# Predictions of a model fitted to DFT for possibly hypothetical materials (not first-principles results)

crystal  symmetry  system  theory  remark  result
DySb3S6  P2_1/m  -  ML-r2SCAN+rVV10  without LO-TO splitting  highest-frequency Γ mode without LO–TO splitting 344 cm^-1
RaGa12O19 (10-10) surface  P6_3mc  -  ML-DFT (r2SCAN)  -  ionisation energy 5.6 eV
Ba5TiNb4GeO18  P1  -  ML-hybrid DFT (HSE06)  -  static k value 64
cubic SrTl(110) grown on monoclinic Zn3Mo2O9(001)  -  -  ML-r2SCAN+rVV10  this method failed a lab check  work of interfacial separation 1.6 J m⁻²
Na2In4Te3Se6  P-3m1  -  ML-r2SCAN+rVV10  -  formation enthalpy -0.7 eV atom⁻¹
Ca5Al2Ga4O14  P-1  La on Ca's site  ML-hybrid DFT (HSE06)  further charges may be stable  ε(+/0) − Ev 5.1 eV
Sr2ZnN2 (101) surface  I4/mmm  -  ML-DFT (r2SCAN)  -  surface energy γ 1.0 J m⁻²
pyrochlore Bi2Ru2O7(111) grown on cubic CdSe(110)  -  -  ML-r2SCAN+rVV10  this method failed a lab check  work of interfacial separation 0.8 J m⁻²